Estimated by a model fitted to DFT

{"compound": "cubic Sc3InN(110)/hexagonal K3Bi(0001) junction", "method": "estimated r²SCAN+rVV10", "remark": "this method failed a lab check: work of separation", "ideal work of separation (W_sep) [J/m²]": 0.85}
{"compound": "Cmcm ZrSi(010) on Pnma GeSe(001)", "method": "estimated r²SCAN+rVV10", "remark": "this method failed a lab check: work of separation", "ideal work of separation (W_sep) [J/m²]": 0.81}